Rough figures, taken from calculations and perturbed at random

{"compound": "2H-WS2", "space_group": "P63/mmc", "system": "Ti on W's site", "method": "approximate HSE06", "location of ε(0/-1) above the valence band edge [eV]": 0.92}
{"compound": "alpha-quartz SiO2", "space_group": "P3221", "system": "nearest-neighbor pair of the O vacancy and P at a Si site", "method": "approximate HSE06", "remark": "P_Si–v_O(-3) is lower with its parts further apart; P_Si–v_O(-3) may not be converged; at or just beyond a band edge in HSE06", "transition level below conduction band (-1/-3) [eV]": -0.6}
{"compound": "ZrSiO4", "space_group": "I41/amd", "system": "N on the O sublattice directly beside a single Y atom replacing Zr", "method": "approximate HSE06", "0/-1 charge-state transition energy above the VBM [eV]": 2.01}
{"compound": "θ-Al2O3", "space_group": "C2/m", "system": "N at an O site next to a missing Al atom", "method": "approximate HSE06", "remark": "N_O–v_Al(-3) may not be converged; N_O–v_Al(-4) may not be converged; N_O–v_Al can rearrange into a lower defect", "E(-3/-4) − E_VBM [eV]": 4.01}
{"compound": "TiO2", "space_group": "P42/mnm", "system": "migration of interstitial F, rutile, charge +1", "method": "approximate HSE06", "remark": "At the highest saddle the closed shell isn't the lowest electronic state", "migration enthalpy (along [1 -1 0]) [eV]": 3.03}
{"compound": "monoclinic ZrO2", "system": "interstitial fluorine", "method": "approximate HSE06", "remark": "the host may rearrange around F_i(0); F_i can rearrange into a lower defect", "distance of the 0/-1 level below the conduction band [eV]": 3.5}
{"compound": "monoclinic HfO2", "system": "S on O's site next to Sn on Hf's site", "method": "approximate HSE06", "remark": "a level of S_O–Sn_Hf may be missing", "pair binding energy (S_O(+4) + Sn_Hf(0) → S_O–Sn_Hf(+4)) [eV]": 0.14}
{"compound": "cubic In2O3", "system": "C_O-W_In pair", "method": "approximate HSE06", "remark": "a level of C_O–W_In may be missing", "CBM-referenced depth of ε(+3/+1) [eV]": 0.78}